ML-r2SCAN meta-GGA predicts that Si0.7Ta0.18Mg0.12O1.38N0.39 glass (remark: a learned potential made the glass) has an estimated band gap including tail states of 2.77 eV.

ML-r2SCAN meta-GGA gives Al0.59Si0.41O0.91N0.53 glass (remark: a learned potential made the glass) an estimated band gap including tail states of 3.33 eV.

ML-HSE06 hybrid DFT predicts that Se87Sb7As6 glass (remark: a learned potential made the glass) has an estimated gap without tail states of 1.95 eV.

ML-r²SCAN+D3 gives amorphous Ga23Sb7Te70 (remark: a learned potential made the glass) an estimated gap without tail states of 1.02 eV.